Neural-network predictions for real and hypothetical materials (not calculations).

[ML-r2SCAN+rVV10] Ba₂LaInTe₅ (Cmc2₁): bulk elastic modulus = 32 GPa
[ML-r2SCAN meta-GGA] LaAg2In2 (Pnma), (010) surface: surface energy per unit area = 0.9 J/m^2
[ML-r2SCAN+rVV10] amorphous Si51Ca41Y8 oxide (remark: a learned potential made the glass): energy of formation from the elements = -3.3 eV/atom
[ML-r2SCAN meta-GGA] SrY2O4 (P-1) (remark: without LO-TO splitting): highest phonon wavenumber at q = 0 (without LO–TO splitting) = 591 cm⁻¹
[ML-r2SCAN+rVV10] MgSc2ZrTe6 (P-31m), (0001) surface, from the bulk band edges: E_vac − E_VBM = 4.8 eV
[ML-r2SCAN+rVV10 with HSE06 band edges] Pm-3n Mo3Ga(111) on I-42d CdSnP2(100) (remark: this method failed a lab check): n-type barrier height = 0.5 eV
[ML-HSE06 on a learned potential's paths] GaSc₃P₄ (P4̄3m), scandium diffusing interstitially, ion charge: 3, path: the easiest: barrier height for migration = 1.1 eV
[ML-DFT (PBEsol)] NaNiNb3O9 (Ama2): estimated electronic band gap = 1.0 eV